Surrogate-model predictions

R-3m CsICl2(11-20) on P4/nmm LaOCl(001) by surrogate r2SCAN+rVV10 => work of separation 0.17 J/m2
NbO(100) [Pm-3m]/InSb(100) [F-43m] interface by surrogate r2SCAN+rVV10 (remark: this method failed a lab check: work of separation) => work of separation 2.03 J/m2
YCu5(11-21) [P6/mmm]/Ir(100) [Fm-3m] interface by surrogate r2SCAN+rVV10 => work of separation 4.59 J/m2
Ti3Se4(10-10) [P63/m]/Li2CeP2(0001) [P-3m1] interface by surrogate r2SCAN+rVV10 (remark: this method failed a lab check: work of separation) => work of separation 1 J/m2